Predictions of a model fitted to DFT for materials that may not exist

Cs5Sc15Sn3Os10Pb2 (Pmma) / ML-r2SCAN / states at Fermi level 0.421 per eV per atom
Y2MgPt3Au2 (Amm2) / ML-r2SCAN / bulk over shear modulus 3.11
ZrSc2Ni9 (P3) / ML-r2SCAN / reflectance (650 nm) 61.8 %
Zr6Pd7Al16 (P4/nmm) / ML-r2SCAN / net moment 0.000 μB per atom
Th4Bi3Te (Cmmm) / ML-r2SCAN / net moment 0.000 μB per atom
ZnCd8TeS8 (P-1) / ML-r2SCAN / net moment 0.000 μB per atom
Ba4RhSc (C2/m) / ML-r2SCAN+rVV10 / elastic constant (C33) 20 GPa
Sr2Rh4P3 (I-4m2) / ML-r2SCAN (remark: probably metallic, and in good metals electrons carry most of the heat) / minimum lattice thermal conductivity 0.89 W/(m K)
BiGa2Al(BO3)4 (C2) / ML-r2SCAN / distance to the next conduction band 0.75 eV
La2Mn2Ni15 (R-3m) / ML-r2SCAN / size of the spin polarisation at Fermi level 58.5 %
strontium niobium oxynitride (Pmc21) / ML-HSE06 / predicted band gap with spin-orbit coupling 2.37 eV
Ac2CdMnO6 (C2/m) / ML-r2SCAN+U / predicted gap slope with log volume -4.38 eV
Ca2BiTe4 (P21/m) / ML-r2SCAN+rVV10 / cohesive energy with spin-orbit coupling 3.24 eV/atom
SrScAgSe2S (Cmcm), at 300 K / ML-r2SCAN / four phonon percent of heat carrying phonons scattering 12.8
Te2Pt3Pd (P4/mmm) / ML-r2SCAN / Young's modulus 82 GPa
BaSnTa2O8 (C2/m) / ML-HSE06 / reflectance below the gap 0.079
Sc6Cu2SiNi6Ge2 (Cmcm) / ML-r2SCAN / net moment 0.001 μB per atom
Ru(0001) on B2O3(01−11) (trigonal boria structure) / ML-r2SCAN+rVV10 (remark: this method failed a lab check) / work of adhesion (at most twice the metal's surface energy) 0.66 J/m²
Cs3Ca2CdSe3F3 (P-4) / ML-r2SCAN / hole mass (in the ab plane) 2.25 m_e
La3Co4Cu4 (I222) / ML-r2SCAN / resistivity times mean free path 37.1 ×10⁻¹⁶ Ω m²
Sc4Ga5Cu3Ni2Ir6 (P321) / ML-r2SCAN / sunlight absorbed by an opaque piece 42.0 %
Ga2RhMn3 (P4132) / ML-r2SCAN / volume 14.3 Å³ per atom
CsNaAu2Se2 (Amm2) / ML-r2SCAN+rVV10 shifted to the HSE06 gap / predicted onset above band gap 0.473 eV
cubic SiGe(110) grown on orthorhombic Sr3GeO(100) / ML-r2SCAN+rVV10 with HSE06 band edges / conduction offset (film less substrate) 0.11 eV